Estimates for ideal, clean interfaces

surrogate r2SCAN+rVV10 gives SiO2(101) [P41212] covered by CaBr2(110) [Pnnm] a W_sep of 1.66 J/m^2. surrogate r2SCAN+rVV10 predicts that Ca4As2O(101) [I4/mmm] covered by WSi2(110) [I4/mmm] (remark: this method failed a lab check: work of separation) has a W_sep of 1.61 J/m^2. surrogate r2SCAN+rVV10 gives Pb(001) on TiO2(100) (rutile structure) (remark: this method failed a lab check: a work of adhesion's change between two substrates) a W_sep of 0.44 J/m^2. surrogate r2SCAN+rVV10 predicts that WB(001) [I41/amd] covered by VN(100) [Fm-3m] has a W_sep of 2.65 J/m^2. surrogate r2SCAN+rVV10 predicts that Cu2MgSiSe4(010) [Pmn21] covered by Cu2HgSiSe4(010) [Pmn21] has a W_sep of 0.66 J/m^2. surrogate r2SCAN+rVV10 predicts that the interface between W(110) and rock salt-structured NaCl(001) (remark: this method failed a lab check: a work of adhesion's change between two substrates) has a W_sep of 0.4 J/m^2. surrogate r2SCAN+rVV10 predicts that CuAl(001) [C2/m] covered by ScAs(100) [Fm-3m] has a W_sep of 1.74 J/m^2. surrogate r2SCAN+rVV10 predicts that Cs2PbCl6(111) [Fm-3m] covered by Tb(10-11) [P63/mmc] (remark: this method failed a lab check: work of separation) has a W_sep of 2.29 J/m^2. surrogate r2SCAN+rVV10 gives P-62m Pd2Ge(11-21) on Pmmn Ag3Sn(021) a W_sep of 2.05 J/m^2. surrogate r2SCAN+rVV10 predicts that I4/m Ba2CaWO6(001) on Pnma SrHfO3(101) has a W_sep of 2.72 J/m^2. surrogate r2SCAN+rVV10 predicts that Bi2Al4O9(010) [Pbam] covered by CaZrO3(001) [Pnma] has a W_sep of 0.49 J/m^2. surrogate r2SCAN+rVV10 gives ThIr5(11-21) [P6/mmm] covered by Nb2Se(001) [C2/m] a W_sep of 2.83 J/m^2. surrogate r2SCAN+rVV10 gives In(110) [I4/mmm] covered by V3Sn(100) [Pm-3n] a W_sep of 2.14 J/m^2. surrogate r2SCAN+rVV10 gives Na(100) [Im-3m] covered by Ru2B3(10-10) [P63/mmc] a W_sep of 1.62 J/m^2. surrogate r2SCAN+rVV10 predicts that Ta2N(10-10) [P-31m] covered by Pa(101) [I4/mmm] has a W_sep of 4.62 J/m^2. surrogate r2SCAN+rVV10 predicts that Ca3AsN(110) [Pnma] covered by Ag(111) [Fm-3m] (remark: this method failed a lab check: work of separation) has a W_sep of 0.98 J/m^2.